- TaSb₈Ir₃Rh₂ (space group #129): ML-r²SCAN formation energy from the elements -0.32 eV per atom
- PbGe₀.₇₅Hf₀.₂₅O₃/BaSn₀.₅Zr₀.₅O₃ heterojunction on AgNbO₃(001): an ML model of a dielectric-dependent hybrid+SOC (remark: this method failed a lab check) electron barrier from the first layer into the second layer 2.51 eV
- ZnPtF₆ (space group #148), point defect O_F: ML-HSE (remark: further charges may be stable) transition level ε(0/-) measured from the VBM 3.19 eV
- monolayer BiOBr on AuAl2(111): ML-r2SCAN+rVV10 with HSE06 band edges (remark: this method failed a lab check) Schottky barrier to the conduction band -0.49 eV
- Ba8GaRh7F40 (space group P-1): ML-GW (G0W0 from r2SCAN) estimated band gap 3.59 eV
- Cu₄(SO₄)Se (space group #1): ML-r2SCAN+rVV10 estimated band gap 0.09 eV
- Ti₁₁Co₅MoPd₄Ru (space group #123): ML-r²SCAN bulk modulus B0 168 GPa
- gallium nitride with an a-Y₀.₇Ba₀.₃O₁.₃₅ overlayer: ML-r2SCAN with hybrid band edges (remark: a learned potential made the glass; this method failed a lab check) electron injection barrier 1.38 eV
- Li₅CuS₃ (space group #15): ML-r2SCAN+rVV10 formation energy from the elements -1.26 eV per atom
- La₂Rh₄IrB₄(012) slab (space group #69): ML-r²SCAN WF 3.54 eV
- SrCa₂BiN (space group #14): ML-r²SCAN G 37.5 GPa
- Ca₃In₂Cr (space group #65): ML-r²SCAN bare plasma frequency ωpl 4.10 eV
- tin (space group #194), single molybdenum impurity atom: ML-r²SCAN enthalpy of solution from the pure element 2.93 eV
- two-layer NbO₂I: ML-r2SCAN+rVV10 (remark: this method failed a lab check) separation energy per unit area 0.267 J/m2
- Mn₄O₇Se (space group #14): ML-HSE06+D3 formation energy from the elements -1.70 eV per atom
- gallium (010)/lanthanum gallate (120) stack: ML-r2SCAN+rVV10 with HSE06 band edges Schottky barrier to the conduction band 2.10 eV
- BaSrTiS₄(010) slab (space group #11), from the bulk band edges: ML-HSE IP 6.64 eV
- MgCu₃TeS₃ (space group #82): ML-r²SCAN bulk modulus B0 70 GPa
- Rb₂CuAuO₄ (space group #10): ML-r2SCAN+U formation energy from the elements -0.95 eV per atom
- CdS/In0.25Al0.375Ga0.375As0.375P0.625 on GaAs(001): ML-HSE06+SOC (remark: this method failed a lab check) electron barrier from the first layer into the second layer 0.94 eV
- K₄Pa₃PuO₁₂ (space group #229): ML-r²SCAN conduction-band effective mass 19.2 m_0
- non-crystalline Si₀.₆₁Hf₀.₃₉O₀.₈N₀.₈: ML-r2SCAN with HSE06's shift (remark: a learned potential made the glass; this method failed a lab check) estimated Tauc optical gap 4.00 eV
- Ti₃Ga–Cd₂SeTe (001) interface: ML-r²SCAN interface energy 0.00 J/m2
- a-SiO₂/a-HfO₂ (oxide layer: 75% In + 25% C): ML-r²SCAN (remark: a learned potential made the glass; this method failed a lab check; the HfO2 is largely crystalline) threshold voltage shift -0.155 V
- Ti2Ga on β-Ga2O3(001): ML-r²SCAN interface energy -1.09 J/m2
- Fm-3m ZrO2(110) on C2/m Ga2O3(100): ML-r2SCAN+rVV10 with HSE06 band edges hole barrier from the film into the substrate 0.48 eV
- Fr₁₂CsTl₂Br₁₅ (space group #160): ML-HSE estimated band gap 4.56 eV
- C21H15FO (space group C2): ML-r2SCAN+rVV10 (remark: without LO-TO splitting) highest-frequency Γ mode without LO–TO splitting 3240 cm⁻¹
- Zr₂Sc₃Pt₄ (space group #14): ML-r²SCAN G 31.8 GPa
- non-crystalline (Ta₂O₅)₀.₅₅(SiO₂)₀.₄₅: ML-r²SCAN (remark: a learned potential made the glass) formation energy E_f -2.91 eV per atom
- non-crystalline Si₁₅Sb₆Te₇₉ (at.%): an ML model of a learned potential mass density 5.16 g/cm³
- ZrTiO4 (space group I41/a), neutral Zr vacancy, Zr-rich: ML-r²SCAN formation energy E_f 16.00 eV